Surrogate-model predictions

{"formula": "Mg (10-10) (P6₃/mmc)/Ti₆O (10-10) (P-31c) interface", "xc": "surrogate r²SCAN+rVV10", "W_sep [J m-2]": 2.4}
{"formula": "LaRu₂ (111) (Fd-3m)/Li₂AgSb (110) (F-43m) interface", "xc": "surrogate r²SCAN+rVV10", "remark": "this method failed a lab check: work of separation", "W_sep [J m-2]": 1.7}